# Approximate values from a learned model for real and hypothetical materials (not simulated directly)

ML-r²SCAN shifted to the HSE06 gap predicts that Na<sub>8</sub>Ge<sub>6</sub>TeSe<sub>6</sub>S<sub>3</sub> (P3m1, trigonal) has a direct contribution to the absorption coefficient at 589 nm of 4 per μm.

ML-r²SCAN shifted to the HSE06 gap predicts that BaCaGeO<sub>4</sub> (P2<sub>1</sub>/m, monoclinic) has a direct contribution to the absorption coefficient at 589 nm of 0 per μm.

ML-r²SCAN+U shifted to the HSE06 gap gives HgMnN<sub>3</sub> (P-1, triclinic) a direct contribution to the absorption coefficient at 589 nm of 19 per μm.

ML-r²SCAN+U shifted to the HSE06 gap predicts that BeV5O10 (P1) has a direct contribution to the absorption coefficient at 589 nm of 24 per μm.

ML-r²SCAN+U shifted to the HSE06 gap gives HoVO3 (Pnma) a direct contribution to the absorption coefficient at 589 nm of 0 per μm.

ML-r²SCAN+U shifted to the HSE06 gap gives TlCuVO<sub>4</sub> (Pna2<sub>1</sub>, orthorhombic) a direct contribution to the absorption coefficient at 589 nm of 0 per μm.

ML-r²SCAN shifted to the HSE06 gap + SOC gives Li2RbSbCl6 (Cm) a direct contribution to the absorption coefficient at 589 nm of 0 per μm.

ML-r²SCAN+rVV10 shifted to the HSE06 gap predicts that RbMgRhF<sub>6</sub> (P312, trigonal) has a direct contribution to the absorption coefficient at 589 nm of 0 per μm.